Surrogate-model predictions

| Formula | Space group | Case | Theory | Remark | Result |
|---|---|---|---|---|---|
| β-Si3N4 | - | N at a site normally held by Si next to P at a site normally held by N | ML-predicted HSE06 | shallow levels aren't counted | ε(+1/0) above the valence band maximum 1.83 eV |
| β-Ga2O3 | C2/m | O vacancy in the first coordination shell of a single W atom replacing Ga | ML-HSE06 | shallow levels aren't counted | location of ε(+3/+2) above the valence band edge 2.19 eV |
| diamond cubic Si | Fd-3m | nearest-neighbor pair of S substituting for Si and Pd at a Si site | surrogate HSE06 | shallow levels aren't counted | transition level above valence band (+2/+1) 0.24 eV |
| rutile TiO2 | P42/mnm | Co_i defect in the first coordination shell of Sr on the Ti sublattice | estimated HSE06 | shallow levels aren't counted | transition level above valence band (0/-1) 2.4 eV |
| 4H-SiC | - | B replacing a Si atom next to Sc in place of one C atom | ML-predicted HSE06 | shallow levels aren't counted | location of ε(-1/-2) above the valence band edge 2.73 eV |
| α-quartz SiO2 | - | P_O-Fe_i complex | estimated HSE06 | shallow levels aren't counted | energy of the +2/+1 transition above the valence band top 1.45 eV |
| α-Al2O3 | R-3c | nearest-neighbour configuration of the Ta-on-Al substitution and Ga on the Al sublattice | surrogate HSE06 | shallow levels aren't counted | -3/-4 level, VBM-referenced 8.09 eV |
| monoclinic HfO2 | - | Zr at a site normally held by Hf paired with the Fe_Hf substitutional defect at nearest-neighbour distance | surrogate HSE06 | shallow levels aren't counted | ε(-1/-2) above the valence band maximum 3.38 eV |
| Hf0.5Zr0.5O2 in hafnia's polar orthorhombic form, with Hf and Zr in alternate (001) planes | - | complex of Fe in place of one Zr atom and Sr replacing a Hf atom | estimated HSE06 | shallow levels aren't counted | +1/0 level, VBM-referenced 0.72 eV |
| h-BN | P63/mmc | 1NN complex of C at a site normally held by B with a single Mn interstitial | estimated HSE06 | shallow levels aren't counted | -1/-2 thermodynamic level (from VBM) 5.41 eV |
| zircon-type HfSiO4 | - | Nb_Si-Cu_i complex | surrogate HSE06 | shallow levels aren't counted | +2/+1 charge-state transition energy above the VBM 4.11 eV |
| wurtzite GaN | P63mc | interstitial C next to interstitial N | ML-HSE06 | shallow levels aren't counted | ε(+2/+1) − E_V 0.74 eV |
| bixbyite In2O3 | - | Sn on In's site next to interstitial Ni | surrogate HSE06 | shallow levels aren't counted | thermodynamic +2/+1 level above the valence band 1.95 eV |
| monoclinic ZrO2 | - | nearest-neighbour pair of Te at a site normally held by O and Hf occupying one Zr site | ML-predicted HSE06 | shallow levels aren't counted | position of the 0/-1 level above the VBM 5.04 eV |
| InGaZnO4 | P2/m | Ag at a site normally held by In and the Li-on-Zn substitution on neighbouring sites, an ordered alloy | estimated HSE06 | shallow levels aren't counted | ε(+1/0) − E_V 0.32 eV |
| wurtzite ZnO | P63mc | single Mn interstitial paired with one Li atom in place of a host Zn atom at nearest-neighbour distance | ML-HSE06 | shallow levels aren't counted | E(+1/0) − E_VBM 2.22 eV |
| zinc-blende InP | - | nearest-neighbor pair of B on the In site and an Ag atom occupying an In site | ML-HSE06 | shallow levels aren't counted | (0/-1) level measured from the valence band maximum 0.27 eV |
| wurtzite AlN | - | Mn on Al's site next to Sn on Al's site | estimated HSE06 | shallow levels aren't counted | E(+2/+1) − E_VBM 0.8 eV |
| zircon, ZrSiO4 | - | Ga at a site normally held by Si next to a single B atom replacing Zr | estimated HSE06 | shallow levels aren't counted | transition level above valence band (-1/-2) 1.59 eV |
| diamond | - | Fe at a site normally held by C directly beside one Cu atom in an interstitial position | ML-HSE06 | shallow levels aren't counted | (0/-1) level measured from the valence band maximum 3.9 eV |
| Ge | - | complex formed by substitutional boron and an interstitial vanadium atom | ML-predicted DFT-HSE06 | shallow levels aren't counted | trap level E_t − E_v (0/+1) 0.5 eV |
| alpha-SnO | - | Mn atom at an interstitial site beside a vacant O site | estimated HSE06 | shallow levels aren't counted | (+2/+1) level measured from the valence band maximum 0.46 eV |
| cuprite Cu2O | - | extra F atom between lattice sites next to F substituting for O | ML-estimated HSE06 | shallow levels aren't counted | thermodynamic charge transition level (0/-2) from the valence band 1.79 eV |
| rhombohedral LaAlO3 | R-3c | complex of Ba substituting for Al and the La vacancy | ML-HSE06 | shallow levels aren't counted | +1/0 level relative to the VBM 0.47 eV |